Surrogate-model predictions for possibly hypothetical materials (not calculations).

ML-r2SCAN meta-GGA run on (010)-oriented ordered Ca₉In₂.₅Ga₁.₅Fe₅ surface (Cmmm) finished: γ_surf = 0.60 J m-2